Machine-learning estimates for known or invented materials:

With ML-r²SCAN, we obtain for NbFe6Ga3Al2 (P-1) a predicted electronic band gap of 0.00 eV. Calculations on orthorhombic MgCdMn2S4(120) surface (Pmn21) with ML-r²SCAN yield a surface energy γ of 0.52 J/m^2. Calculations on Cs2K4Be3Si3Te12 (Cmc21) with ML-r²SCAN yield a modulus of rigidity of 8.9 GPa. With ML-r2SCAN+rVV10, we obtain for amorphous Zn72Ni28 oxide (remark: a learned potential made the glass) a formation energy per atom (E_form) of -1.47 eV per atom. Calculations on La2Nb3O4 (Pnma) with ML-r²SCAN yield a Drude plasma energy ħΩ_p of 2.32 eV. With ML-RPBE, we obtain for the (210) surface of CaB4O7 (Pnma) an E_ads(N) from RPBE of 2.28 eV. Calculations on an orthorhombic Sn2S3(001)/rhombohedral Sb2Te3(0001) stack, coincidence cell 2 with ML-r2SCAN+rVV10 with HSE06 band edges yield a band offset VBM(Sn2S3) − VBM(Sb2Te3) of -0.63 eV. With ML-r2SCAN on a learned potential's paths, we obtain for Va_Lu migration in tetragonal LuVO4 (I41/a) (ion charge: 3, path: the easiest) a migration energy barrier of 2.95 eV. With ML-r²SCAN, we obtain for Zr6FeAl2 on ZnO(0001) an interface energy per unit area of -4.95 J/m^2. With ML-r²SCAN, we obtain for Ag with Se in solid solution (650 K) a free energy change per solute atom on segregation from the bulk to grain boundaries of -0.32 eV. With ML-r2SCAN+rVV10, we obtain for trigonal Ti9Al6Ge5 (P-3m1) a formation energy per atom of -0.55 eV per atom. With ML-HSE06 + spin-orbit coupling, we obtain for In0.1875Ga0.8125As0.3125Sb0.6875/GaP0.1875Sb0.8125 on In0.3125Ga0.6875Sb(001) (remark: this method failed a lab check) a band offset VBM(In0.1875Ga0.8125As0.3125Sb0.6875) − VBM(GaP0.1875Sb0.8125) of -0.04 eV. With ML-r²SCAN, we obtain for tetragonal Hf2Ni2Ir (P4/mbm) a Drude plasma energy ħΩ_p of 4.04 eV. Calculations on amorphous C-H (11 at.% H, balance C, 2.343 g/cm3) with ML-r2SCAN+rVV10 (remark: a learned potential made the glass) yield a formation energy per atom (E_form) of 0.50 eV per atom. With ML-r²SCAN, we obtain for monoclinic Cu2NiTe3 (Cc) a modulus of rigidity of 13.1 GPa. Calculations on tetragonal ZrMgZn5 (P4/mmm) with ML-r²SCAN yield a predicted electronic band gap of 0.00 eV. With ML-HSE06 + spin-orbit coupling, we obtain for GaAs0.3125P0.6875/Al0.6875Ga0.3125As0.625Sb0.375 on InP(001) (remark: this method failed a lab check) a band offset CBM(Al0.6875Ga0.3125As0.625Sb0.375) − CBM(GaAs0.3125P0.6875) of 0.54 eV. Calculations on monolayer MoSSe (S side down) on PdTe2 with ML-r2SCAN+rVV10 yield a work of separation without relaxation of 0.29 J/m^2. With ML-HSE06 on a learned potential's paths, we obtain for Sr migration by the interstitial mechanism in Sr4HfTi3O12 (I4mm) (charge: 2, path: the easiest) a migration energy barrier of 0.62 eV. Calculations on amorphous silicon aluminum oxynitride (Al/(Si+Al) = 0.35, N/(N+O) = 0.26) with ML-r²SCAN (remark: a learned potential made the glass) yield a formation energy per atom (ΔEf) of -2.41 eV per atom. With ML-r2SCAN+rVV10, we obtain for Au(001) on Ti-terminated Ti2AlN(0001) (remark: this method failed a lab check) a W_sep of 4.58 J/m^2. Calculations on tetragonal LaAu2Zn6 (P4/mmm) with ML-r²SCAN yield a B0 of 92 GPa. Calculations on the trigonal MgCl2(0001)/rhombohedral MgPdF6(01-12) interface with ML-r2SCAN+rVV10 (remark: this method failed a lab check) yield a W_sep of 0.15 J/m^2. Calculations on a cubic NaBr(100)/tetragonal MgF2(100) stack, coincidence cell 2 with ML-r2SCAN+rVV10 with HSE06 band edges yield a band offset VBM(NaBr) − VBM(MgF2) of 4.14 eV.